Machine-learning estimates, not calculations

Compound; Method; Remark; Result
film of cubic silver(100) on trigonal lanthanum oxyselenide (0001); estimated r2SCAN+rVV10; this method failed a lab check: work of separation; work of interfacial separation 0.73 J/m²
film of cubic zinc aluminate (110) on cubic LiAlSi(110); estimated r2SCAN+rVV10; -; work of interfacial separation 1.76 J/m²
film of orthorhombic silicon triboride (110) on trigonal calcium iodide (0001); estimated r2SCAN+rVV10; -; work of interfacial separation 0.26 J/m²
Im-3m Fe(110) on P-43m Cu3NbS4(110); estimated r2SCAN+rVV10; this method failed a lab check: work of separation; work of interfacial separation 1.37 J/m²
film of tetragonal Ta₄N₅(100) on orthorhombic palladium monosilicide (111); estimated r2SCAN+rVV10; -; work of interfacial separation 2.28 J/m²
film of titanium disilicide (010) (Cmcm) on cubic neodymium monotelluride (100); estimated r2SCAN+rVV10; -; work of interfacial separation 1.76 J/m²
Fm-3m InTe(110) on Cc Ga2S3(010); estimated r2SCAN+rVV10; this method failed a lab check: work of separation; work of interfacial separation 0.48 J/m²
film of orthorhombic LaRh(010) on cubic praseodymium dihydride (111); estimated r2SCAN+rVV10; -; work of interfacial separation 1.02 J/m²
film of cubic iridium(111) on orthorhombic yttrium orthoaluminate (001); estimated r2SCAN+rVV10; this method failed a lab check: work of separation; work of interfacial separation 1.57 J/m²
film of orthorhombic molybdenum diphosphide (021) on hexagonal magnesium(0001); estimated r2SCAN+rVV10; -; work of interfacial separation 1.9 J/m²
film of orthorhombic Ru₅Si₃(110) on cubic strontium titanate (110); estimated r2SCAN+rVV10; this method failed a lab check: work of separation; work of interfacial separation 1.77 J/m²
film of tetragonal zinc antimonate (100) on cubic cadmium oxide (100); estimated r2SCAN+rVV10; -; work of interfacial separation 0.83 J/m²
film of tetragonal pentatantalum trisilicide (110) on cubic potassium oxide (110); estimated r2SCAN+rVV10; this method failed a lab check: work of separation; work of interfacial separation 2.22 J/m²
Cu(001) on PdSi(111) (MnP structure); estimated r2SCAN+rVV10; this method has passed no lab check, and failed one on pairs that react; work of separation (WoS) 2.82 J/m²
Pm-3n Nb3Te(100) on Pa-3 CuS2(100); estimated r2SCAN+rVV10; -; work of interfacial separation 3.69 J/m²
film of monoclinic PbTi₃O₇(100) on orthorhombic tantalum(V) nitride (001); estimated r2SCAN+rVV10; -; work of interfacial separation 1.78 J/m²
film of cubic lutetium nitride (100) on monoclinic lanthanum vanadate (010); estimated r2SCAN+rVV10; -; work of interfacial separation 1.14 J/m²
film of hexagonal technetium(101̄1) on orthorhombic magnesium tetraboride (001); estimated r2SCAN+rVV10; this method failed a lab check: work of separation; work of interfacial separation 4.41 J/m²
silver(001) on TaN-ended ditantalum nitride (1̄21̄1) (ε-Fe2N type); estimated r2SCAN+rVV10; this method has passed no lab check, and failed one on pairs that react; work of separation (WoS) 2.68 J/m²
I4/mmm Gd2BiO2(103) on P42/mnm Ti2N(210); estimated r2SCAN+rVV10; -; work of interfacial separation 2.72 J/m²
P6/mmm LaCu2(10-10) on P63mc ZnS(10-10) [4H polytype]; estimated r2SCAN+rVV10; this method failed a lab check: work of separation; work of interfacial separation 1.64 J/m²
film of orthorhombic platinum monogermanide (001) on tetragonal potassium tetrachloroplatinate (001); estimated r2SCAN+rVV10; this method failed a lab check: work of separation; work of interfacial separation 0.3 J/m²
Pm-3m TmAu(110) on P-3m1 BaMg2Sb2(10-11); estimated r2SCAN+rVV10; this method failed a lab check: work of separation; work of interfacial separation 1.13 J/m²
film of cubic copper niobium sulfide (100) on tetragonal thulium oxyiodide (001); estimated r2SCAN+rVV10; -; work of interfacial separation 0.46 J/m²